These calculated values have been blurred a little, so none is exact

formula	space group	case	method	remark	result
LiTaO3	R3c	F migration by the vacancy mechanism, rhombohedral, on O's site, paired with a vacancy of O, charge +1	approximate DFT (r2SCAN)	-	energy barrier for migration in at least the [1 2 -1] direction 1.99 eV
HfO2	P21/c	Au migration by the interstitial mechanism, monoclinic, charge -1	approximate DFT (r2SCAN)	The r2SCAN search in 96 sites also met a path whose top is at only about 1.6 eV	migration energy in the (1 0 0) plane 2.47 eV
β-Si3N4	P63/m	migration of the aluminum interstitial, q = +1	approximate hybrid DFT (HSE06)	-	migration energy (E_m) parallel to [0 0 1] 0.89 eV
gallium antimonide (GaSb)	-	diffusion of the Be_Ga-v_Ga complex, q = -4	approximate hybrid DFT (HSE06)	The guest and the vacancy have formal charges of one sign, so they may repel, and be kept together only by the definition	migration barrier for 3D percolation 1.87 eV